Estimated by a model fitted to DFT

A chlorine atom occupying an oxygen site next to an oxygen vacancy in rutile SnO2 was studied in ML-estimated HSE06, where its binding energy (positive if they attract) (Cl_O(+1) + v_O(+2) → Cl_O–v_O(+3)) equals -0.37 eV.